{"compound": "CsTl2NbO4", "space_group": "Imm2", "method": "ML-r²SCAN", "estimated smallest direct gap including spin–orbit coupling (SOC) [eV]": 3.45}